* ZnSnP2 (zinc tin phosphide) (I-42d), tin-site aluminum: ML-r2SCAN with HSE06 band edges (remark: further charges may be stable) transition level ε(0/1-) measured from the VBM 0.0 eV
* amorphous SiHfPOx (Si:Hf:P = 62:33:5): ML-r2SCAN+rVV10 (remark: a learned potential made the glass) ρ 4.2 g/cm3
* tantalum technetium silicide (TaTc2Si) (P4/mmm), (102) face: ML-GGA-PBEsol surface energy per unit area 2.7 J/m^2
* Ni4GeSbLa2 (Pm), (001) surface: ML-RPBE DFT-RPBE adsorption energy E_ads of H -0.4 eV
* Mn3RhTe8 (R-3m): ML-r²SCAN shear modulus 11 GPa
* Cd (cadmium metal) (I41/amd), isolated Rh solute atom: ML-r²SCAN heat of solution ΔH_sol from the pure element 0.1 eV
* Pd-Ga-Cr compound Pd5GaCr (P4/mmm): ML-r²SCAN E_form -0.3 eV per atom
* La5SnP2 (C2/m): ML-r²SCAN plasma energy ħω_p 1.7 eV
* ZnCa2SbN (P21/m): ML-r²SCAN effective mass of electrons 0.8 m_0
* Y2Zn3Ga7Ni7Pd3 (P-421m): ML-PBEsol + SOC bulk resistivity at room temperature 28 μΩ·cm
* tin(100)/zirconium trisulfide monolayer: ML-r2SCAN+rVV10 with HSE06 band edges (remark: this method failed a lab check) Φ_Bn 0.1 eV
* Cu2GeAsPt4 (12-1) (P-1): ML-r²SCAN E_vac − E_F 5.0 eV
* ordered HgSn0.5Si0.5P2 (121) (I-4): ML-RPBE DFT-RPBE adsorption energy E_ads of C 3.2 eV
* RhNiSrKO6 (C2/m): ML-r²SCAN estimated VBM–CBM gap 0.1 eV
* film of scandium(0001) on barium tungstate (001): ML-r2SCAN+rVV10 with HSE06 band edges Φ_Bn 1.1 eV
* magnesium copper germanide (MgCu3Ge2) (P4mm): ML-r²SCAN E_form 0.0 eV per atom
* Ca2PtP (Amm2): ML-r²SCAN shear modulus 32 GPa
* Co-Au compound Co5Au3 (P63/mcm): ML-r²SCAN shear modulus 51 GPa
* interface of AlxGa1−xSb (x = 0.6875) with aluminum antimonide on Al0.4375Ga0.5625Sb(001): ML-HSE06 + SOC (remark: this method failed a lab check) conduction-band edge of AlSb above that of Al0.6875Ga0.3125Sb 0.0 eV
* magnesium beryllium telluride (MgBe25Te26) (P3), hydrogen at an interstitial site, growth conditions most conducive to defect formation: ML-r2SCAN+rVV10 with HSE06 band edges (remark: further charges may be stable) formation energy with the Fermi level at midgap 1.3 eV
* ordered Mg0.5Zn0.5Ni2 (210) (F-43m): ML-r²SCAN surface energy per unit area 1.9 J/m^2
* copper zinc indium sulfide (CuZn2InS4) (I-4): ML-HSE estimated VBM–CBM gap 2.0 eV
* CuSrSiSe3 (Cmcm): ML-r²SCAN hole effective mass 1.2 m_0
* Y-Ru-Mo compound Y4Ru3Mo (Pmmm): ML-r²SCAN plasma energy ħω_p 5.1 eV
* yttrium ruthenium oxide (Y3RuO) (Cmcm), (010) face: ML-r²SCAN E_vac − E_F 3.1 eV
* PrSc4Al8Sn2O3 (C2): ML-r2SCAN+rVV10 shear modulus 53 GPa
* strontium zinc oxide (001) with a sodium lutetium sulfide (0001) overlayer, fit 2: ML-r2SCAN+rVV10 with HSE06 band edges valence-band edge of NaLuS2 above that of SrZnO2 1.9 eV
* double-layer TaTiTe4: ML-r2SCAN+rVV10 (remark: this method failed a lab check) separation energy per unit area 0.36 J/m^2
* interface of potassium tantalate with sodium tantalate on KTaO3(001): an ML model of a dielectric-dependent hybrid + SOC (remark: this method failed a lab check) valence-band edge of KTaO3 above that of NaTaO3 0.0 eV
* V-Pd-Ga compound V2Pd8Ga (C2/m): ML-r2SCAN+rVV10 estimated VBM–CBM gap 0.0 eV
* Bi (bismuth) (R-3m), isolated Y solute atom: ML-r2SCAN+rVV10 heat of solution ΔH_sol from the pure element -0.8 eV
* BaSi2Ni3Se7 (Pnma): ML-r2SCAN+rVV10 effective mass of electrons 2.3 m_0